Every entry in this file is a machine-learned estimate of what the listed functional would return, not a calculated or measured result. Some random noise has been added.

The surrogate r2SCAN meta-GGA number for the interfacial segregation energy (energy at the preferred interface site, taking the semiconductor interior as zero) of interstitial Au at the interface that SiGe3(001) forms with a-Y0.9Hf0.1O1.55 (remark: an idealized interface; a learned potential made the glass) is about -2.10 eV.
For reference, the surrogate HSE06 hybrid DFT pairing energy (positive = bound) for neutral defects for a vacancy of Ge next to interstitial Li in alpha-quartz GeO2 (P3121) is 4.57 eV.
The relaxed work of separation (impurity left on the energetically preferred surface) obtained with surrogate r²SCAN+rVV10 for Al3Sc(111) on WSi2(001) with Cl at an areal density of 13.4 nm^-2 where the two meet (remark: this method has passed no lab check, and failed one on pairs that react) is 1.26 J/m².
In the surrogate HSE06 hybrid DFT description of the C2V complex in diamond-cubic Ge with an extra Zn atom between lattice sites attached (remark: all defects neutral), the interstitial-to-cluster binding energy is 5.15 eV.
Applied to Cr(110) on YOF(0001) with F at a coverage of 0.19 ML trapped beneath the film (remark: not checked against measurements), surrogate r2SCAN meta-GGA gives the relaxed adhesion energy (work per area to split the interface, minimized over which surface keeps the impurity) as about 0.55 J/m².
